Estimates for ideal, clean interfaces

- PaAs(100)/Cu(111) junction: estimated r2SCAN+rVV10 work of separation 2.23 J/m²
- P42/mnm CoF2(100) on P42/mnm ZnSb2O6(100): estimated r2SCAN+rVV10 work of separation 2.11 J/m²